According to ML-HSE06 hybrid DFT, Y3O3(OH)Se (Pnma) has an estimated Eg of 3.25 eV.

According to ML-HSE06 hybrid DFT, monoclinic Sr₈FeCoCuGeN₈ (Cm, no. 8) has an estimated Eg of 1.32 eV.